Estimated by a model fitted to DFT

| Compound | Symmetry | System | Theory | Remark | Result |
|---|---|---|---|---|---|
| garnet Y3Al5O12 | - | W_i diffusion, charge state +2 | surrogate HSE06 | - | migration barrier 1.4 eV |
| zinc-blende Si0.5Ge0.5 | - | scandium–gallium defect pair (ScSi–GaGe), atomically ordered alloy | ML-HSE06 | shallow levels aren't counted | ε(-/2-) − Ev 0.48 eV |
| WS2 | P63/mmc | Sn migration by the interstitial mechanism, bulk 2H, charge 0 | ML-estimated HSE06 | - | migration barrier 1.09 eV |
| ferroelectric orthorhombic HfO2 | - | niobium–fluorine defect pair (NbHf–FO) | ML-estimated HSE06 | - | binding energy for (F_O–Nb_Hf)^{0} from F_O^{+} + Nb_Hf^{-} (energy released on pairing) 0.27 eV |
| Au | Fm-3m | Co migration by the vacancy mechanism, fcc, on Au's site, paired with a vacancy of Au | estimated r2SCAN | - | migration barrier 0.66 eV |
| 4H-SiC | P63mc | cobalt–titanium defect pair (Co_i–Ti_Si) | ML-estimated HSE06 | - | binding energy for (Ti_Si–Co_i)^{2+} from Ti_Si^{0} + Co_i^{2+} (energy released on pairing) 0.53 eV |
| ordered Hf0.5Zr0.5O2 | Pc | titanium–rhenium defect pair (TiZr–ReZr), atomically ordered alloy | estimated HSE06 | shallow levels aren't counted | ε(3-/4-) − Ev 5.29 eV |
| diamond cubic Si | Fd-3m | copper–arsenic defect pair (Cu_i–As_Si) | ML-estimated HSE06 | - | binding energy for (As_Si–Cu_i)^{+} from As_Si^{+} + Cu_i^{0} (energy released on pairing) 0.04 eV |
| fluorite CeO2 | - | indium–gallium defect pair (InCe–GaCe) | estimated HSE06 | - | binding energy for neutral pair from neutral constituents (energy released on pairing) 0.84 eV |
| zinc-blende AlAs | - | diffusion of arsenic-site silicon via arsenic vacancies, charge state +2 | surrogate r2SCAN | - | migration barrier 2.26 eV |
| B1 N1 | F-43m | chlorine–arsenic defect pair (ClN–AsB) | ML-estimated HSE06 | - | binding energy for (As_B–Cl_N)^{4+} from As_B^{2+} + Cl_N^{2+} (energy released on pairing) -3.05 eV |
| low quartz (SiO2) | - | hafnium–cadmium defect pair (HfSi–CdSi) | surrogate HSE06 | - | binding energy for (Cd_Si–Hf_Si)^{2-} from Cd_Si^{2-} + Hf_Si^{0} (energy released on pairing) -0.06 eV |
| diamond-cubic Ge | - | K_i diffusion, charge state +1 | ML-HSE06 | - | migration barrier 1.38 eV |
| w-AlN | - | tungsten–strontium defect pair (WAl–SrAl) | estimated HSE06 | shallow levels aren't counted | ε(+/0) − Ev 2.99 eV |
| zircon-type HfSiO4 | - | diffusion of oxygen-site bromine via oxygen vacancies, charge state +1 | ML-r2SCAN | - | migration barrier 4.16 eV |
| α-quartz GeO2 | - | manganese–carbon defect pair (Mn_i–C_Ge) | estimated HSE06 | - | binding energy for (C_Ge–Mn_i)^{+} from C_Ge^{0} + Mn_i^{+} (energy released on pairing) 1.36 eV |
| LaAlO3 | R-3c | Sb migration by the interstitial mechanism, rhombohedral, charge +3 | ML-estimated r2SCAN | - | migration barrier 1.8 eV |
| baddeleyite (ZrO2) | - | manganese–zinc defect pair (Mn_i–Zn_Zr) | surrogate HSE06 | - | binding energy for (Zn_Zr–Mn_i)^{0} from Zn_Zr^{2-} + Mn_i^{2+} (energy released on pairing) 1.86 eV |
| α-Al2O3 | - | zirconium–lutetium defect pair (ZrAl–LuAl) | ML-HSE06 | - | binding energy for (Lu_Al–Zr_Al)^{2-} from Lu_Al^{0} + Zr_Al^{-} + e⁻ (energy released on pairing) 1.04 eV |
| fcc Cu | - | diffusion of copper-site carbon via copper vacancies | ML-estimated r2SCAN | - | migration barrier 1.04 eV |
| cubic CdTe | - | zirconium–silver defect pair (ZrCd–AgCd) | surrogate HSE06 | - | binding energy for (Ag_Cd–Zr_Cd)^{+} from Ag_Cd^{-} + Zr_Cd^{2+} (energy released on pairing) 0.57 eV |
| β-Si3N4 | - | carbon–scandium defect pair (C_i–Sc_Si) | surrogate HSE06 | - | binding energy for (Sc_Si–C_i)^{3-} from Sc_Si^{-} + C_i^{2-} (energy released on pairing) -0.44 eV |
| GaSb-I | - | hydrogen–niobium defect pair (H_i–Nb_Ga) | ML-estimated HSE06 | - | binding energy for (Nb_Ga–H_i)^{+} from Nb_Ga^{0} + H_i^{+} (energy released on pairing) 0.3 eV |
| C-type Y2O3 | - | sodium–gallium defect pair (NaY–GaO) | surrogate HSE06 | shallow levels aren't counted | Ec − ε(+/-) 2.24 eV |
| hexagonal GaN | - | defect pair of an interstitial vanadium atom and gallium-site magnesium | estimated HSE06 | - | binding energy for (Mg_Ga–vanadium_i)^{0} from Mg_Ga^{-} + vanadium_i^{+} (energy released on pairing) 0.9 eV |
| fluorite-type CaF2 | - | Be_i diffusion, charge state +2 | ML-estimated r2SCAN | - | migration barrier 0.95 eV |
| hexagonal La2O3 | - | phosphorus–aluminum defect pair (PO–AlLa) | surrogate HSE06 | - | binding energy for (Al_La–P_O)^{5+} from Al_La^{0} + P_O^{5+} (energy released on pairing) 1.92 eV |
| C | Fd-3m | Mo migration by the vacancy mechanism, diamond-cubic, on C's site, paired with a vacancy of C, charge +1 | surrogate r2SCAN | - | migration barrier 8.53 eV |
| B4 ZnO | - | lutetium–gallium defect pair (LuZn–GaZn) | ML-HSE06 | - | binding energy for p-type limit, EF = Ev (energy released on pairing) -0.44 eV |
| bixbyite In2O3 | Ia-3 | tungsten–hafnium defect pair (WIn–HfIn) | estimated HSE06 | shallow levels aren't counted | ε(4+/3+) − Ev 2.22 eV |
| tetragonal SnO | - | tungsten–fluorine defect pair (WSn–FO) | surrogate HSE06 | shallow levels aren't counted | ε(3+/2+) − Ev 0.2 eV |
| C54 TiSi2 | - | O_i diffusion | estimated r2SCAN | - | migration barrier 1.07 eV |